Machine-learning estimates for materials that may not exist.

TaRh6Sb (Fm-3m) | ML-r2SCAN+rVV10 | vib. free energy (50 K): 29.3 meV per atom
Nb4Rh2FN (P-3m1) | ML-r2SCAN | interband part of Im ε(ω) at a photon energy of 3 eV: 18.9